Output of a DFT surrogate for real and hypothetical materials

At the ML-r2SCAN with HSE06 band edges level, F on the O site in ScAlO3 (space group Pnma, orthorhombic) (remark: further charges may be stable) shows a (+/0) charge transition level above the VBM of 5.81 eV.
At the ML-DD-RSH-CAM level, the O vacancy in ZnCrO4 (space group Cmcm, orthorhombic) (remark: further charges may be stable) shows a (+/0) charge transition level above the VBM of 3.58 eV.
According to ML-HSE, the Cl vacancy in TlBi2O4Cl (space group P4/mmm, tetragonal) (remark: further charges may be stable) has a (+/0) charge transition level above the VBM of 2.05 eV.
According to ML-HSE, Li on the Cu site in Cu2HgGeSeS3 (space group Cm, monoclinic) (remark: further charges may be stable) has a (+/0) charge transition level above the VBM of 0.11 eV.
At the ML-HSE level, Al on the Mg site in MgHg3S4 (space group P-43m, cubic) (remark: further charges may be stable) shows a (+/0) charge transition level above the VBM of 1.36 eV.
At the ML-r2SCAN+rVV10 with HSE06 band edges level, a H interstitial defect in MgHgSn2As4 (space group I-4, tetragonal) (remark: further charges may be stable) shows a (+/0) charge transition level above the VBM of 0.43 eV.
At the ML-HSE level, the P vacancy in MgHgSi2P4 (space group I-4, tetragonal) (remark: further charges may be stable) shows a (+/0) charge transition level above the VBM of 0.91 eV.
According to ML-HSE, Si on Ga's site in Ga3AlN4 (space group Pm) (remark: further charges may be stable) has a (+/0) charge transition level above the VBM of 3.72 eV.
According to ML-r2SCAN with HSE06 band edges, P on the N site in Ca2Fe2TaN5 (space group P1, triclinic) (remark: further charges may be stable) has a (+/0) charge transition level above the VBM of 0.65 eV.
According to ML-r2SCAN with HSE06 band edges, H on P's site in BiHP4O12 (space group P-1) (remark: further charges may be stable) has a (+/0) charge transition level above the VBM of 1.81 eV.
At the ML-r2SCAN with HSE06 band edges level, Ti on Zr's site in ZrTiO4 (space group I41/amd) (remark: further charges may be stable) shows a (+/0) charge transition level above the VBM of 0.57 eV.
At the ML-r2SCAN+rVV10 with HSE06 band edges level, Y on Ag's site in AgZnInSe3 (space group Cm) (remark: further charges may be stable) shows a (+/0) charge transition level above the VBM of 0.90 eV.
At the ML-r2SCAN with HSE06 band edges level, Be on the Mg site in Hf7Mg4TiO20 (space group Cm, monoclinic) (remark: further charges may be stable) shows a (+/0) charge transition level above the VBM of 1.25 eV.
According to ML-HSE, Pm on the Ge site in GeSe2 (space group P21/c, monoclinic) (remark: further charges may be stable; 4f levels left out) has a (+/0) charge transition level above the VBM of 0.72 eV.
At the ML-r2SCAN with HSE06 band edges level, the O vacancy in Ca2PdSnO6 (space group P21/c, monoclinic) (remark: further charges may be stable) shows a (+/0) charge transition level above the VBM of 1.50 eV.
At the ML-r2SCAN with HSE06 band edges level, the In vacancy in Sr3In2O6 (space group I4/mmm, tetragonal) (remark: further charges may be stable) shows a (+/0) charge transition level above the VBM of 0.74 eV.
According to ML-HSE, Sc on In's site in LaIn3O6 (space group Cmcm) (remark: further charges may be stable) has a (+/0) charge transition level above the VBM of 0.45 eV.
At the ML-HSE level, Be on the B site in KNa2BO3 (space group Pmmn, orthorhombic) (remark: further charges may be stable) shows a (+/0) charge transition level above the VBM of 0.17 eV.
According to ML-HSE, the Cs vacancy in Cs6Ca6Be3TlGaSb10 (space group P-1, triclinic) (remark: further charges may be stable) has a (+/0) charge transition level above the VBM of 0.04 eV.
At the ML-HSE level, Ge on the Sb site in SrSb2O6 (space group P-31m, trigonal) (remark: further charges may be stable) shows a (+/0) charge transition level above the VBM of 0.64 eV.
At the ML-HSE level, Mn on the Zn site in ZnSiN2 (space group Pna21, orthorhombic) (remark: further charges may be stable) shows a (+/0) charge transition level above the VBM of 0.98 eV.
According to ML-r2SCAN with HSE06 band edges, Sc on the Ga site in ZnGa4As4S (space group R3m, rhombohedral) (remark: further charges may be stable) has a (+/0) charge transition level above the VBM of 0.01 eV.
At the ML-HSE level, W on the Sb site in Mg2GaSbN4 (space group Pmn21, orthorhombic) (remark: further charges may be stable) shows a (+/0) charge transition level above the VBM of 2.60 eV.
At the ML-r2SCAN with HSE06 band edges level, Sn vacancy in ZnBeSn2N4 (space group I-4) (remark: further charges may be stable) shows a (+/0) charge transition level above the VBM of 1.40 eV.
At the ML-r2SCAN with HSE06 band edges level, Al on the Sn site in Ag2ZnSnS4 (space group I-4, tetragonal) (remark: further charges may be stable) shows a (+/0) charge transition level above the VBM of 0.03 eV.
At the ML-r2SCAN with HSE06 band edges level, interstitial O in Zn2SeO (space group R3m) (remark: further charges may be stable) shows a (+/0) charge transition level above the VBM of 0.28 eV.
According to ML-HSE, I on the O site in Hf3ZrO8 (space group P1, triclinic) (remark: further charges may be stable) has a (+/0) charge transition level above the VBM of 4.80 eV.
At the ML-HSE level, a P-on-Ga antisite defect in Al3GaP4 (space group P-43m, cubic) (remark: further charges may be stable) shows a (+/0) charge transition level above the VBM of 1.54 eV.
At the ML-r2SCAN with HSE06 band edges level, N on the O site in VO2Br (space group P21/m, monoclinic) (remark: further charges may be stable) shows a (+/0) charge transition level above the VBM of 0.50 eV.
At the ML-r2SCAN with HSE06 band edges level, a Tl-on-In antisite defect in TlInSe2 (space group I4/mcm, tetragonal) (remark: further charges may be stable) shows a (+/0) charge transition level above the VBM of 0.07 eV.
At the ML-r2SCAN+rVV10 with HSE06 band edges level, Sm on the Cd site in Cd4TeSe3 (space group Pmm2, orthorhombic) (remark: further charges may be stable; 4f levels left out) shows a (+/0) charge transition level above the VBM of 1.24 eV.
According to ML-HSE, interstitial H in W2MoSe6 (space group P-6m2) (remark: further charges may be stable) has a (+/0) charge transition level above the VBM of 1.17 eV.